Estimates from a network trained on simulations for materials that may not exist (not calculations)

ML-r2SCAN with HSE06 band edges run on InGaAs2 (001)/ScB2 interface (remark: this method failed a lab check) finished: electron barrier = -0.17 eV
ML-r2SCAN+rVV10 run on two-layer CuTe (remark: this method failed a lab check) finished: work of separation = 0.344 J/m²